# Output of a DFT surrogate

Within ML-G0W0 with spin-orbit coupling, MgK<sub>6</sub>S<sub>4</sub> (space group P4<sub>2</sub>/nmc, No. 137) is found to have a predicted energy gap of 4.34 eV.
MgBaO<sub>2</sub> (space group Pnma, No. 62) was studied in ML-DFT (r2SCAN), where its static dielectric constant ε<sub>0</sub> equals 14.2.
The (21-31) surface of ScVB3 (space group P-6) was studied in ML-DFT (r2SCAN), where its surface energy γ equals 2.88 J m-2.
InIr<sub>5</sub>Y<sub>2</sub>B<sub>2</sub> (space group F-43m, No. 216) was studied in ML-DFT (r2SCAN), where its bulk modulus equals 216 GPa.